Surrogate-model predictions (not calculations).

We ran ML-r²SCAN on Mg7In9Ir2Pd9 [Cmmm, No. 65] and found that its plasma energy ħω_p is 5.1 eV.